Estimates for ideal, clean interfaces

## cubic zinc aluminate (100) with a cubic praseodymium nitride (100) overlayer
surrogate r²SCAN+rVV10 results
interfacial work of separation: 1.97 J m-2

## orthorhombic palladium disulfide (001) with a hexagonal tantalum disulfide (0001) overlayer
surrogate r²SCAN+rVV10 results
remark: this method failed a lab check: work of separation
interfacial work of separation: 0.37 J m-2